# Output of a DFT surrogate for materials that may not exist

- Rb2HfBr6 (space group R-3), (0001) slab: ML-r2SCAN+D4 ionization potential 6.66 eV